Estimates, from a fitted model

Columns: ML-estimated static dielectric constant; ML-estimated formation energy [eV/atom]; ML-estimated Debye temperature [kelvin]; ML-estimated highest zone-center phonon frequency [cm⁻¹]
Yb3In2Ga3O12 (space group Ia-3d): 13.6 -2.77 459 750
P<sub>2</sub>I<sub>2</sub>O<sub>9</sub>: 8.6 -1.51 312 1100
CaW<sub>0.95</sub>Mo<sub>0.05</sub>O<sub>4</sub>: 10.6 -2.78 341 920
Mn<sub>1.996</sub>Fe<sub>0.004</sub>SiO<sub>5</sub>: 10.8 -2.44 547 1000
KSb<sub>3</sub>: 19.8 -0.23 157 190
Ca<sub>4</sub>CeB<sub>3</sub>O<sub>10</sub>: 10.4 -3.30 509 1300
Ba<sub>5</sub>Nb<sub>2</sub>Sb<sub>2</sub>O<sub>15</sub>: 24.0 -2.85 398 830
TbIrO3: 13.3 -2.37 367 650
Li<sub>0.936</sub>Na<sub>2.184</sub>PO<sub>4</sub>: 6.8 -2.57 512 1100
CLa<sub>2</sub>O<sub>7</sub>Si (space group P-1): 12.1 -3.18 434 1400
La<sub>2</sub>Zr<sub>2</sub>CO<sub>9</sub>: 18.5 -3.40 421 1300
Ba<sub>2</sub>CeRuO<sub>6</sub>: 27.1 -2.79 355 740
BiOBr0.69I0.31: 40.4 -1.13 159 490
Eu<sub>2</sub>B<sub>3</sub>HO<sub>8</sub>: 9.8 -2.89 479 1800
AuTlO2: 12.3 -0.49 186 610
BiGeLiO4: 17.2 -1.81 342 850
Na<sub>1.56</sub>Ag<sub>0.44</sub>MoO<sub>4</sub>: 7.6 -1.92 309 920
Ni3S4O10Br2: 5.8 -1.17 308 1100
Si<sub>3</sub>Bi<sub>2</sub>O<sub>9</sub> (space group P6<sub>3</sub>/m): 8.9 -2.48 386 1100
Tl<sub>14</sub>FeBi<sub>6</sub>C<sub>4</sub>S<sub>19</sub>: 38.7 -0.28 129 720
PbZr<sub>0.79</sub>Ti<sub>0.21</sub>O<sub>3</sub>: 113 -2.66 334 780
CuI<sub>2</sub>: 7.9 -0.23 134 180
BiS<sub>0.7</sub>O<sub>0.3</sub>Br: 50 -0.74 150 460
Ca<sub>7</sub>Hf<sub>3</sub>Mn<sub>2</sub>O<sub>32</sub>P<sub>6</sub>: 11.0 -3.10 478 1100